Machine-learning estimates, not calculations

| Compound | Theory | Remark | Result |
|---|---|---|---|
| Hf2N2S(01-11) (P-3m1) on a BaO2(110) (I4/mmm) substrate | ML-r2SCAN+rVV10 | - | separation work 0.59 J m-2 |
| C2/c Nb2O5(111) on I-42d SiO2(110) | ML-r2SCAN+rVV10 | - | separation work 1.72 J m-2 |
| SrTl(110) (Pm-3m) on a BaMoO3(110) (Pm-3m) substrate | ML-r2SCAN+rVV10 | - | separation work 1.76 J m-2 |
| NbGa3(101) (I4/mmm) on a Fe3Si(100) (Fm-3m) substrate | ML-r2SCAN+rVV10 | - | separation work 3.75 J m-2 |
| PrCd(100) (Pm-3m) on a Mg(10-10) (P63/mmc) substrate | ML-r2SCAN+rVV10 | - | separation work 1.53 J m-2 |
| antifluorite-type Na2O(110) covered by Ti(0001) | ML-r2SCAN+rVV10 | this method failed a lab check: a work of adhesion's change between two substrates | ideal work of separation (W_sep) 2.03 J m-2 |
| Ru(10-10) (P63/mmc) on a LuS(100) (Fm-3m) substrate | ML-r2SCAN+rVV10 | - | separation work 2.94 J m-2 |
| InSe(0001) (P-6m2) on a TlInSe2(100) (I4/mcm) substrate | ML-r2SCAN+rVV10 | - | separation work 0.22 J m-2 |
| ZnSe(110) (F-43m) on a CuBr(110) (F-43m) substrate | ML-r2SCAN+rVV10 | - | separation work 0.74 J m-2 |
| Pm-3m KMgH3(110) on P4mm BaTiO3(110) | ML-r2SCAN+rVV10 | - | separation work 2.12 J m-2 |
| Fm-3m NdTe(100) on Fm-3m Ni(100) | ML-r2SCAN+rVV10 | - | separation work 2.43 J m-2 |
| Pt3Ge(101) (I4/mcm) on a BaO(100) (Fm-3m) substrate | ML-r2SCAN+rVV10 | this method failed a lab check: work of separation | separation work 1.19 J m-2 |
| HfC(100) (Fm-3m) on a KHgF3(100) (Pm-3m) substrate | ML-r2SCAN+rVV10 | this method failed a lab check: work of separation | separation work 2.43 J m-2 |
| P6222 NbGe2(10-10) on P42/mnm MoO2(100) | ML-r2SCAN+rVV10 | - | separation work 1.66 J m-2 |
| AuSn4(010) (Ccce) on a PtSn(10-11) (P63/mmc) substrate | ML-r2SCAN+rVV10 | - | separation work 2.05 J m-2 |
| MoB2(01-12) (R-3m) on a V3Sn(111) (Pm-3n) substrate | ML-r2SCAN+rVV10 | - | separation work 5.3 J m-2 |
| Rh(111) (Fm-3m) on a V5Si3(110) (I4/mcm) substrate | ML-r2SCAN+rVV10 | - | separation work 5.95 J m-2 |
| InSe(0001) (R3m) on a TlI(111) (Cmcm) substrate | ML-r2SCAN+rVV10 | - | separation work 0.22 J m-2 |
| LaS(100) (Fm-3m) on a Pd2Si(11-21) (P-62m) substrate | ML-r2SCAN+rVV10 | - | separation work 1.84 J m-2 |
| Au(100) (Fm-3m) on a CoAl(111) (Pm-3m) substrate | ML-r2SCAN+rVV10 | - | separation work 3.28 J m-2 |
| Ge2Sb2Te5(0001) (P-3m1) on a SrCuAs(11-20) (P63/mmc) substrate | ML-r2SCAN+rVV10 | - | separation work 0.68 J m-2 |
| Fm-3m Ag(100) on R-3m Ti8C5(01-12) | ML-r2SCAN+rVV10 | - | separation work 2.08 J m-2 |
| Fddd RuAl2(101) on R-3 ZnPtF6(01-12) | ML-r2SCAN+rVV10 | - | separation work 1.86 J m-2 |
| NbB2(0001) (P6/mmm) on a Bi2Al4O9(100) (Pbam) substrate | ML-r2SCAN+rVV10 | this method failed a lab check: work of separation | separation work 0.63 J m-2 |